ML-r2SCAN+rVV10 with HSE06 band edges predicts that the Ti(10-11)/1L ZrSe2 contact (remark: this method failed a lab check) has an electron barrier of 0.41 eV.